According to ML-HSE06 + SOC, the Ga0.875In0.125As/Mg0.875Cd0.125S heterojunction on a (110) GaAs substrate (remark: this method failed a lab check) has a valence band step from the second layer to the first layer of 2.43 eV. According to ML-HSE06 + SOC, the Ga0.8125In0.1875P/Ga0.3125Al0.6875Sb heterojunction on a (001) GaAs substrate (remark: this method failed a lab check) has a valence band step from the second layer to the first layer of -1.18 eV. According to ML-HSE06 + SOC, the Si0.625Ge0.25Sn0.125/AlP0.375As0.625 heterojunction on a (110) Ge substrate (remark: this method failed a lab check) has a valence band step from the second layer to the first layer of 0.99 eV. According to ML-HSE06 + SOC, Si0.96875Sn0.03125/Ge on Si0.75Ge0.25(110) (remark: this method failed a lab check) has a valence band step from the second layer to the first layer of -0.89 eV. According to ML-HSE06 + SOC, the Ga0.8125In0.1875P/AlP0.375As0.625 heterojunction on a (001) GaAs substrate (remark: this method failed a lab check) has a valence band step from the second layer to the first layer of 0.33 eV. According to ML-HSE06 + SOC, the GaSb/Cd0.75Hg0.25Se heterojunction on a (001) ZnTe substrate (remark: this method failed a lab check) has a valence band step from the second layer to the first layer of 1.17 eV. According to ML-HSE06 + SOC, In0.375Ga0.625As/Zn0.6875Cd0.3125S on InP(001) (remark: this method failed a lab check) has a valence band step from the second layer to the first layer of 1.17 eV. At the ML-HSE06 + SOC level, AlAs0.5Sb0.5/In0.3125Al0.6875As on GaAs(001) (remark: this method failed a lab check) shows a valence band step from the second layer to the first layer of 0.48 eV. According to ML-HSE06 + SOC, the CdTe/Mg0.4375Hg0.5625Te heterojunction on a (001) CdS0.5Te0.5 substrate (remark: this method failed a lab check) has a valence band step from the second layer to the first layer of 0.01 eV. At the ML-HSE06 + SOC level, the Sn0.0625Ge0.9375/Ge0.875Si0.125 heterojunction on a (001) Ge substrate (remark: this method failed a lab check) shows a valence band step from the second layer to the first layer of 0.22 eV. According to ML-HSE06 + SOC, the Ga0.4375Al0.5625N/Al0.9375In0.0625N heterojunction on a (0001) Al0.0625Ga0.9375N substrate (remark: this method failed a lab check) has a valence band step from the second layer to the first layer of 0.20 eV. According to ML-HSE06 + SOC, the InP0.875As0.125/Zn0.8125Mg0.1875S0.25Se0.75 heterojunction on a (001) Al0.625Ga0.375Sb substrate (remark: this method failed a lab check) has a valence band step from the second layer to the first layer of 0.50 eV.